At the ML-DFT-r2SCAN level, the V impurity in Al at T = 600 K shows a free energy of grain boundary segregation of -0.22 eV. According to ML-DFT-r2SCAN, Zn₆AgAu₅ in Cmmm, orthorhombic has a predicted band gap of 0.00 eV.